README: all listed values are machine-learned estimates of what the stated method would give and should not be cited as calculations or measurements. Some random noise has been added.

The estimated HSE06 hybrid DFT number for the binding energy (drop in energy from two distant neutral defects to one neutral pair) of substitutional Bi on the Mo site immediately neighbouring the Cu adatom in single-layer MoTe2 is about 1.9 eV.
For the Ta<sub>Si</sub>–Sb<sub>O</sub> complex in sinoite (disilicon dinitride oxide), we find the estimated HSE06 hybrid DFT binding energy (neutral pair from neutral constituents, positive if bound) to be 2.9 eV.
When Cl on O's site next to N on O's site in hexagonal La2O3 (P-3m1) is treated with estimated HSE06 hybrid DFT, the pairing energy (energy cost of separating the pair) for neutral pair from neutral constituents is 2.6 eV.
The estimated HSE06 hybrid DFT binding energy E$_b$ (neutral defects, positive if bound) for a complex of the B interstitial and a N dopant on an O site in α-SnO (P4/nmm) is about 1.64 eV.
Estimated HSE06 hybrid DFT | a gold–copper defect pair (Auᵢ–Cuᵢ) in tetragonal hafnium silicate (I4₁/amd) | binding energy (positive if they attract) (between neutral defects) | 3.2 eV
Here the E_bind (energy cost of separating the pair) for neutral pair from neutral constituents for Zr on Ga's site next to interstitial B in β-Ga2O3 (C2/m) is given by estimated HSE06 hybrid DFT as -0.7 eV.
Estimated HSE06 hybrid DFT E_bind for neutral defects (energy cost of separating the pair) for a vacancy of Ti next to Li on Ti's site in tetragonal SrTiO3 (I4/mcm): -0.8 eV.
This section concerns vanadium on Si's site next to Zr on Si's site in 4H-SiC (P63mc), whose binding energy (positive if they attract) (between neutral defects) in estimated HSE06 hybrid DFT is about 0.4 eV.
Result for a substitutional Ni dopant complexed with a substitutional N dopant in cubic diamond (C), estimated HSE06 hybrid DFT level, binding energy of the complex (neutral pair from neutral constituents, isolated defects minus complex): about 5.00 eV.
